Calculated results with some random noise added

Crystal  Symmetry  System  Theory  Remark  Result
θ-Al2O3  C2/m  O-vacancy-assisted migration of O-site F, q = +1  approximate r²SCAN  At the highest saddle the closed shell isn't the lowest electronic state  [0 1 0] migration barrier 3.9 eV
4H-SiC  -  V_Si–B_C complex  approximate HSE  B_C–v_Si can rearrange into a lower defect; v_Si can rearrange into a lower defect  binding energy ((B_C-V_Si)³⁺ formed from B_C⁺ + V_Si⁰ + 2 h⁺, isolated defects minus complex) 2.41 eV
diamond cubic Si  Fd-3m  As on Si's site next to Pt on Si's site  approximate HSE  -  E(0/-) - E_VBM 0.73 eV